Learned estimates of DFT results for known or invented materials (not first-principles results):

ML-r2SCAN+rVV10 run on CdGa2Se4 (I-4, no. 82) finished: elastic constant (C66) = 30.1 GPa
ML-r²SCAN run on BaCdH4 (I4_1/amd, no. 141) finished: predicted least direct gap = 3.17 eV
ML-r²SCAN run on MoCoIrZn (F-43m, no. 216) finished: cohesive energy = 4.85 eV/atom
ML-r2SCAN+U and HSE06 run on Cr(YF4)2 (R-3, no. 148) finished: strongest infrared line's intensity = 942 km/mol